{"compound": "ordered Ba₀.₂₅Sr₁.₅Ca₀.₂₅Si₀.₅Ge₀.₅", "space_group": "No. 12", "system": "Sr antisite on the Ba site", "method": "ML-HSE", "remark": "further charges may be stable", "(0/−) thermodynamic transition level above the valence band edge [eV]": 0.81}
{"compound": "CdGaPS", "space_group": "No. 160", "method": "ML-r2SCAN and r2SCAN+rVV10", "total (electronic + ionic) dielectric constant": 10.3}